Estimates, from a fitted model

ML-estimated highest optical mode frequency [THz]
NdCo3B4O12 40
ZnP2F12 30
LiBr0.7Cl0.3 6.3
Nb3GeRu 8.7
Cs2WO4 (C2/m) 28
CrSe3 8.9
CaSbPd3 6.6
LaN2 (No. 139) 39